| formula | functional | unrelaxed interfacial cleavage energy [J m⁻²] |
|---|---|---|
| monolayer WSi2N4 on Pt(111) | ML-r2SCAN+rVV10 | 0.56 |
| monolayer WS2 on Ni(100) | ML-r2SCAN+rVV10 | 1.52 |
| Nb(110)/single-layer MoSe2 contact | ML-r2SCAN+rVV10 | 1.70 |
| TiC(100)/single-layer h-BN contact | ML-r2SCAN+rVV10 | 0.40 |
| graphite/single-layer SnSe2 contact | ML-r2SCAN+rVV10 | 0.29 |
| Sn(100)/single-layer GaS contact | ML-r2SCAN+rVV10 | 0.30 |
| monolayer WSi2N4 on TiS2 | ML-r2SCAN+rVV10 | 0.30 |
| ZrC(100)/single-layer GaS contact | ML-r2SCAN+rVV10 | 0.50 |
| monolayer ZrSe3 on 1T-TaS2 | ML-r2SCAN+rVV10 | 0.32 |
| Ga(010)/single-layer h-BN contact | ML-r2SCAN+rVV10 | 0.22 |
| Ca2N/single-layer Bi2Se3 contact | ML-r2SCAN+rVV10 | 2.79 |
| monolayer MoS2 on Ta2Se | ML-r2SCAN+rVV10 | 0.35 |
| Ru(10-11)/single-layer WSi2N4 contact | ML-r2SCAN+rVV10 | 0.61 |
| monolayer arsenene on VTe2 | ML-r2SCAN+rVV10 | 0.26 |
| TiTe2/single-layer HfSe2 contact | ML-r2SCAN+rVV10 | 0.26 |
| Rh(110)/single-layer WSSe (S side down) contact | ML-r2SCAN+rVV10 | 1.63 |